the crystalline Ta3TiN4/HfO2 interface was studied in ML-r²SCAN (remark: a learned potential made the glass; this method failed a lab check), where its gate electrode EWF equals 4.69 eV. Within ML-r²SCAN, the crystalline MoBa/ZrO2 interface (remark: a learned potential made the glass; this method failed a lab check) is found to have a gate electrode EWF of 3.51 eV.